Estimated by a model fitted to DFT

Calculations on an yttrium–nitrogen defect pair (Y_C–N_C) in 4H-silicon carbide with ML-HSE06 yield a binding energy (positive if they attract) (N_C(+1) + Y_C(+1) → N_C–Y_C(+2)) of 0.36 eV.